Estimates for ideal, clean interfaces

Fd-3m TiW(111) [bcc (111)] on Pnnm NiSb2(010) was studied in ML-r2SCAN+rVV10, where its ideal work of separation equals 3.5 J/m^2.

Bi(01-12) [R-3m] on W5Si3(110) [I4/mcm] was studied in ML-r2SCAN+rVV10, where its ideal work of separation equals 2.2 J/m^2.

Within ML-r2SCAN+rVV10, Ibam V6Si5(011) on Fd-3m YRh2(110) is found to have an ideal work of separation of 4.24 J/m^2.

Within ML-r2SCAN+rVV10, WC(10-10) [P-6m2] on CoGa3(100) [P42/mnm] is found to have an ideal work of separation of 3 J/m^2.

Within ML-r2SCAN+rVV10, Pca21 HfO2(100) on I41/a CaMoO4(001) is found to have an ideal work of separation of 2.3 J/m^2.

Within ML-r2SCAN+rVV10, P63/mmc ZrNi3(0001) on Fm-3m Ac(111) is found to have an ideal work of separation of 2.82 J/m^2.

Within ML-r2SCAN+rVV10, NiAl(110) [Pm-3m] on KAuO2(010) [Pmmm] (remark: this method failed a lab check: work of separation) is found to have an ideal work of separation of 0.34 J/m^2.

TiAl3(101) [I4/mmm] on VTc(110) [Pm-3m] was studied in ML-r2SCAN+rVV10, where its ideal work of separation equals 4.07 J/m^2.

Within ML-r2SCAN+rVV10, TbZn(110) [Pm-3m] on InP(110) [F-43m] (remark: this method failed a lab check: work of separation) is found to have an ideal work of separation of 1.87 J/m^2.

Within ML-r2SCAN+rVV10, NaRhO2(10-14) [R-3m] on LaCuOSe(102) [P4/nmm] is found to have an ideal work of separation of 1.03 J/m^2.

Within ML-r2SCAN+rVV10, YRh2(111) [Fd-3m] on TaN(10-10) [P-62m] is found to have an ideal work of separation of 4.24 J/m^2.

Pr(0001) [P63/mmc] on Y3TaO7(110) [C2221] was studied in ML-r2SCAN+rVV10 (remark: this method failed a lab check: work of separation), where its ideal work of separation equals 1.85 J/m^2.